Estimated by a model fitted to DFT

[ML-estimated r2SCAN+rVV10] cubic RhSi(111)/cubic PtAl(111): work of separation (WoS) = 4.35 J/m2
[ML-estimated r2SCAN+rVV10] cubic HoHg(110)/orthorhombic ScAlN2(100) [wurtzite (11-20)] (remark: this method failed a lab check: work of separation): work of separation (WoS) = 1.94 J/m2
[ML-estimated r2SCAN+rVV10] cubic Cu(111)/trigonal SrZn2As2(10-11) (remark: this method failed a lab check: work of separation): work of separation (WoS) = 1.35 J/m2
[ML-estimated r2SCAN+rVV10] cubic LaSb(100)/tetragonal In(101): work of separation (WoS) = 0.86 J/m2
[ML-estimated r2SCAN+rVV10] cubic YIr2(110)/orthorhombic Cu3Al(100): work of separation (WoS) = 3.49 J/m2
[ML-estimated r2SCAN+rVV10] cubic Ta(100)/orthorhombic Ca2Si(100) (remark: this method failed a lab check: work of separation): work of separation (WoS) = 1.81 J/m2
[ML-estimated r2SCAN+rVV10] orthorhombic Fe3C(010)/hexagonal MoTe2(0001) (remark: this method failed a lab check: work of separation): work of separation (WoS) = 1.21 J/m2
[ML-estimated r2SCAN+rVV10] hexagonal WC(10-10)/orthorhombic RuGa2(111) (remark: this method failed a lab check: work of separation): work of separation (WoS) = 2.72 J/m2
[ML-estimated r2SCAN+rVV10] Fd-3m YNi2(111) on R-3m La2GeI2(0001) (remark: this method failed a lab check: work of separation): work of separation (WoS) = 0.96 J/m2
[ML-estimated r2SCAN+rVV10] hexagonal WC(10-11)/hexagonal YB2(11-20): work of separation (WoS) = 4.36 J/m2
[ML-estimated r2SCAN+rVV10] orthorhombic ThS2(001)/tetragonal YVO4(100): work of separation (WoS) = 0.69 J/m2
[ML-estimated r2SCAN+rVV10] cubic HgPo(110)/cubic C(111) (remark: this method failed a lab check: work of separation): work of separation (WoS) = 2.07 J/m2
[ML-estimated r2SCAN+rVV10] Pm-3m RbHgF3(100) on R-3m NaTlO2(10-14): work of separation (WoS) = 1.12 J/m2
[ML-estimated r2SCAN+rVV10] cubic YZn(100)/cubic MgAl2O4(100) (remark: this method failed a lab check: work of separation): work of separation (WoS) = 2.5 J/m2
[ML-estimated r2SCAN+rVV10] cubic LuPd(100)/rhombohedral Al2O3(0001) (remark: this method failed a lab check: work of separation): work of separation (WoS) = 2.42 J/m2
[ML-estimated r2SCAN+rVV10] tetragonal Ta2Si(112)/hexagonal CuS(0001): work of separation (WoS) = 3.48 J/m2
[ML-estimated r2SCAN+rVV10] cubic Rh(110)/cubic Ba3SnO(110): work of separation (WoS) = 2.1 J/m2
[ML-estimated r2SCAN+rVV10] orthorhombic BaAg2(112)/cubic TbZn(110): work of separation (WoS) = 1.65 J/m2
[ML-estimated r2SCAN+rVV10] cubic VN(100)/hexagonal Ti(10-10): work of separation (WoS) = 4.63 J/m2
[ML-estimated r2SCAN+rVV10] rhombohedral AlF3(01-12)/orthorhombic Ag2SO4(011): work of separation (WoS) = 0.34 J/m2
[ML-estimated r2SCAN+rVV10] P4/mmm Ba2Nb5O9(001) on Cmcm ZrSi(010): work of separation (WoS) = 1.21 J/m2
[ML-estimated r2SCAN+rVV10] hexagonal Mg(10-10)/hexagonal Ta3AlC2(0001): work of separation (WoS) = 3.31 J/m2
[ML-estimated r2SCAN+rVV10] cubic ErAs(100)/cubic Ir3Ge7(100): work of separation (WoS) = 1.46 J/m2
[ML-estimated r2SCAN+rVV10] trigonal La2O3(0001)/tetragonal InGaAs2(112) [zincblende (110)]: work of separation (WoS) = 0.86 J/m2
[ML-estimated r2SCAN+rVV10] cubic VRh3(100)/cubic LaBi(100): work of separation (WoS) = 2.43 J/m2
[ML-estimated r2SCAN+rVV10] hexagonal Pd2Si(0001)/orthorhombic Cu3Ge(001): work of separation (WoS) = 2.47 J/m2
[ML-estimated r2SCAN+rVV10] monoclinic Ga2O3(100)/cubic UO3(100): work of separation (WoS) = 0.48 J/m2
[ML-estimated r2SCAN+rVV10] cubic FeNi3(111)/hexagonal Ti(0001): work of separation (WoS) = 5.38 J/m2
[ML-estimated r2SCAN+rVV10] hexagonal C(0001)/orthorhombic AlGaN2(010) [wurtzite (10-10)] (remark: this method failed a lab check: work of separation): work of separation (WoS) = 0.41 J/m2
[ML-estimated r2SCAN+rVV10] SrO(110) with an Os(0001) overlayer (remark: this method failed a lab check: a work of adhesion's change between two substrates): interfacial cleavage energy = 1.28 J/m2
[ML-estimated r2SCAN+rVV10] MgO(001) with a Fe(110) overlayer (remark: this method failed a lab check: a work of adhesion's change between two substrates): interfacial cleavage energy = 1.21 J/m2
[ML-estimated r2SCAN+rVV10] P4132 Mo3Al2C(100) on Im-3m Li(110): work of separation (WoS) = 2.42 J/m2